Surrogate-model predictions

According to ML-HSE06, the Be_Si-Bi_Si complex in 4H-SiC (remark: shallow levels aren't counted) has a transition level above valence band (0/-1) of 0.67 eV.

At the ML-predicted HSE06 level, substitutional La on the Ga site with the Fe_i defect as its nearest neighbour in crystalline InGaZnO4, with Ga and Zn ordered in rows (remark: shallow levels aren't counted) shows a +3/+2 level, VBM-referenced of 0.78 eV.

According to ML-predicted HSE06, the Ga_Si substitutional defect and Li occupying one Si site on neighbouring sites in α-quartz SiO2 (remark: shallow levels aren't counted) has a (0/-1) level measured from the valence band maximum of 2.32 eV.

At the ML-estimated HSE06 level, the S_O-N_i pair in beta-Ga2O3 [C2/m] (remark: shallow levels aren't counted) shows a thermodynamic +5/+3 level above the valence band of 0.87 eV.

According to ML-estimated HSE06, the Zn-on-Al substitution immediately neighbouring Be on the Al sublattice in corundum (Al2O3) (remark: shallow levels aren't counted) has a +2/+1 ionization level above the VBM of 0.19 eV.

At the ML-HSE06 level, Be on B's site next to Li on B's site in cubic BN (remark: shallow levels aren't counted) shows a ε(-1/-2) above the valence band maximum of 1.83 eV.

According to ML-estimated HSE06, substitutional Zn on the Cu site next to substitutional Sr on the Cu site in Cu2O [Pn-3m] (remark: shallow levels aren't counted) has a +2/+1 thermodynamic level (from VBM) of 1.13 eV.

At the surrogate HSE06 level, Si substituting for Al next to a single Y atom replacing Al in rhombohedral LaAlO3 [R-3c] (remark: shallow levels aren't counted) shows a transition level for +2/+1 relative to the VBM of 0.19 eV.

According to ML-estimated HSE06, the 1NN complex of a vacant Hf site with an extra Mn atom between lattice sites in monoclinic HfO2 [P21/c] (remark: shallow levels aren't counted) has a transition level above valence band (-1/-2) of 2.96 eV.

According to ML-HSE06, Li in place of one Y atom next to Mn substituting for Y in cubic Y2O3 [Ia-3] (remark: shallow levels aren't counted) has a +2/+1 thermodynamic level (from VBM) of 0.6 eV.

According to ML-estimated HSE06, a single Ga atom replacing Mo next to one Be atom in place of a host Mo atom in molybdenite (MoS2) [P63/mmc] (remark: shallow levels aren't counted) has a transition level above valence band (-1/-2) of 0.51 eV.